# Approximate values from a learned model (not simulated directly)

Compound	Space group	System	Functional	Ionisation energy [eV]
(101) BiLiO$_{2}$ surface	Pnma, orthorhombic	-	ML-r2SCAN	4.8
(114) O$_{4}$S$_{2}$Zr$_{3}$ surface	I4/mmm, tetragonal	-	ML-r2SCAN	6.0
(010) Ag$_{2}$GeMgS$_{4}$ surface	Pmn2$_{1}$, orthorhombic	-	ML-r2SCAN	5.7
AlSI	Pnnm	(010) surface	ML-r²SCAN+rVV10	6.5
CaCN2	P-3m1	(11-20) surface	ML-r2SCAN	4.6
Li2Ba3Si2	Pbcm	(120) surface	ML-r2SCAN	2.2
(213) Br$_{4}$Zr surface	I4/mmm, tetragonal	-	ML-r²SCAN+rVV10	7.4
(11$\bar{2}$0) Fr$_{2}$Te surface	P6$_{3}$/mmc, hexagonal	-	ML-r²SCAN+rVV10	3.1
(010) CsBa$_{2}$Cl$_{5}$·2H$_{2}$O surface	Immm, orthorhombic	-	ML-r²SCAN+rVV10	6.9
(11$\bar{2}$) Ba$_{2}$O$_{6}$PbTi surface	P2$_{1}$/c, monoclinic	-	ML-r2SCAN	6.1
(10$\bar{1}$4) NiO$_{2}$Sr surface	R$\bar{3}$m, rhombohedral	-	ML-r²SCAN+U	3.6
(011) BrI$_{5}$Ta$_{2}$ surface	Pmmn, orthorhombic	-	ML-r²SCAN+rVV10	5.2
(100) Cs$_{5}$Ge$_{2}$Se$_{5}$ surface	P2$_{1}$, monoclinic	-	ML-r²SCAN+rVV10	2.8
(10$\bar{1}$1) O$_{8}$Sr$_{3}$Ta$_{2}$ surface	R$\bar{3}$m, rhombohedral	-	ML-r2SCAN	4.9
(0001) Al$_{3}$C$_{3}$Y surface	P$\bar{3}$1m, trigonal	-	ML-r2SCAN	2.2
(112) Ca$_{5}$SeTe$_{4}$ surface	Immm, orthorhombic	-	ML-r²SCAN+rVV10	4.9